A fitted model's guesses for materials that may not exist (not calculations).

ML-r²SCAN predicts that ZnCrO₄ (space group Cmcm) has a maximum ωLO(Γ) of 1024 cm⁻¹. ML-r²SCAN gives Mg₆Ge₂Si (space group Immm) a maximum ωLO(Γ) of 328 cm⁻¹.